Predictions of a model fitted to DFT for possibly hypothetical materials (not simulated directly):

a-TeSe (atomic ratio Te:Se = 18:82) / ML-r2SCAN+rVV10 (remark: a learned potential made the glass) / Young's modulus (Y) 13.3 GPa
Zn2PdScO2 [P4/nmm], (111) surface / ML-r²SCAN / WF 3.83 eV
V<sub>3</sub>B<sub>4</sub>(001)/InAs(110) interface / ML-r2SCAN+rVV10 with HSE06 band edges (remark: this method failed a lab check) / electron injection barrier -0.35 eV
Cs3SF [Pm-3m] / ML-HSE06 / estimated electronic band gap 3.16 eV
(1 1 1)-oriented BaPd<sub>2</sub>Pb surface [Fm-3m] / ML-r2SCAN+rVV10 / WF 2.30 eV
RbCdAuSe<sub>2</sub> [P-1] / ML-r2SCAN+rVV10 (remark: without LO-TO splitting) / highest optical phonon frequency at Γ 229 cm^-1
Zr<sub>18</sub>Ti<sub>6</sub>MoN<sub>29</sub> [I-4m2] / ML-r²SCAN / rigidity modulus 156 GPa
NiCr<sub>11</sub>S<sub>16</sub> [P-1] / ML-r²SCAN / Drude plasma frequency 1.06 eV
Y<sub>3</sub>CuGeSe<sub>7</sub> [P6<sub>3</sub>], Br replacing Se, in the growth that favours it most / ML-r2SCAN with HSE06 band edges (remark: further charges may be stable) / formation energy for E<sub>F</sub> in the middle of the band gap 0.96 eV
amorphous Be<sub>0.6</sub>Si<sub>0.4</sub>O<sub>1.4</sub>/GaN heterojunction / ML-r2SCAN with hybrid band edges (remark: a learned potential made the glass; this method failed a lab check) / CBO (Be<sub>0.6</sub>Si<sub>0.4</sub>O<sub>1.4</sub> relative to GaN) 3.80 eV
La<sub>3</sub>ScP<sub>2</sub>N<sub>6</sub> [P-3m1] / ML-r²SCAN / hole effective mass 0.86 m_e
NbNiGa5 [P4/mmm], (001) surface / ML-r²SCAN / WF 4.43 eV
KMgF<sub>3</sub>(110) grown on NaCl(100) / ML-r2SCAN+rVV10 with HSE06 band edges / VBO (KMgF<sub>3</sub> − NaCl) -2.56 eV
P63/mmc Zr(0001) on P42/nmc ZrO2(101) / ML-r2SCAN+rVV10 with HSE06 band edges (remark: this method failed a lab check) / electron injection barrier 0.98 eV
a-SbTe (atomic ratio Sb:Te = 85:15) / ML-r2SCAN with HSE06's shift (remark: a learned potential made the glass; this method failed a lab check) / estimated optical gap E<sub>opt</sub> from Tauc extrapolation 0.27 eV
TaGa<sub>2</sub>Ge<sub>2</sub> [P3m1] / ML-r²SCAN / incompressibility 94 GPa
Cu2ZnSnS4 [Pmn21], Fe on Sn's site / ML-r2SCAN with HSE06 band edges (remark: further charges may be stable) / (-/0) level relative to the valence band maximum 0.37 eV
HfCoGeCu [Pmmm] / ML-r²SCAN / enthalpy of formation -0.30 eV per atom
Pd(111)/1L MoS<sub>2</sub> contact / ML-r2SCAN+rVV10 / ideal work of separation (unrelaxed) 1.46 J/m2
Cu<sub>2</sub>ZnSiTeS<sub>3</sub> [Cm], vacancy on the Cu sublattice / ML-HSE06 (remark: further charges may be stable) / (-/0) level relative to the valence band maximum 0.08 eV
LaSc<sub>2</sub>N<sub>3</sub> [Imm2] / ML-r²SCAN / estimated electronic band gap 0.39 eV
ordered LaIn<sub>0.8</sub>Ga<sub>0.2</sub> [P4/mmm] / ML-r²SCAN / enthalpy of formation -0.63 eV per atom
a-La–Zr–Hf–O–N (18 at.% La, 10.5 at.% Zr, 9 at.% Hf, 54.9 at.% O and 7.5 at.% N) / ML-r2SCAN+rVV10 (remark: a learned potential made the glass) / formation energy per atom (E<sub>form</sub>) -3.47 eV per atom
SrTiO3/CaSnO3 on SrGeO3(001) / an ML model of a dielectric-dependent hybrid + spin-orbit coupling (remark: this method failed a lab check) / CBO (CaSnO<sub>3</sub> − SrTiO<sub>3</sub>) 0.84 eV
GaSc<sub>2</sub>P<sub>3</sub> [Cc], native P interstitial / ML-r2SCAN with HSE06 band edges (remark: further charges may be stable) / (0/+) level relative to the valence band maximum 0.70 eV
a-Ge–Ta–Mg–O–N (18.8 at.% Ge, 11.8 at.% Ta, 3 at.% Mg, 59.1 at.% O and 7.3 at.% N) / ML-r²SCAN (remark: a learned potential made the glass) / estimated band gap including tail states 3.16 eV
Si24H38Cu4I6P4O4 [P-1] / ML-r2SCAN+rVV10 / rigidity modulus 5.2 GPa
Bi<sub>7</sub>As<sub>9</sub>O<sub>24</sub> [P1], Ge replacing As / an ML model of the study of a defect (r2SCAN+rVV10, against HSE06's band edges) (remark: further charges may be stable) / E<sub>form</sub> (mid-gap Fermi level, growth conditions favoring the defect) 1.13 eV
Sr<sub>2</sub>ZnMoO<sub>6</sub> [Fm-3m], H at an interstitial site / ML-r2SCAN with HSE06 band edges (remark: further charges may be stable) / (0/+) level relative to the valence band maximum 3.07 eV
KAsF<sub>6</sub> [P-31c] / ML-r²SCAN / static ε<sub>r</sub> 4.37
Ca2HfZrSn3GeO14 [P-1] / ML-r²SCAN / estimated electronic band gap 3.56 eV
Sr4Mg3Au [P4/mmm], (001) surface / ML-r²SCAN / WF 3.09 eV